Estimated by a model fitted to DFT

Q: What does ML-estimated DFT-HSE06 give for a substitutional gold impurity at the carbon site adjacent to a substitutional gold impurity at the silicon site in 4H-SiC?
A: The binding energy (neutral defects, positive means attraction) is 2.58 eV.

Q: What does ML-predicted DFT-HSE06 give for a substitutional tantalum impurity at the gallium site adjacent to a substitutional zinc impurity at the gallium site in beta-Ga2O3 (remark: shallow levels aren't counted)?
A: The trap level Et − Ev (+1/0) is 3.79 eV.

Task: estimate the ML-predicted DFT-HSE06 result for a substitutional fluorine impurity at the oxygen site adjacent to a chlorine interstitial in bixbyite In2O3 (No. 206).
Answer: binding energy (Fermi level at the conduction band minimum, positive means attraction) -0.25 eV

Task: estimate the ML-estimated DFT-HSE06 result for a substitutional lithium impurity at the zinc site adjacent to a substitutional tungsten impurity at the zinc site in ZnSe.
Answer: binding energy (Fermi level at the conduction band minimum, positive means attraction) -0.04 eV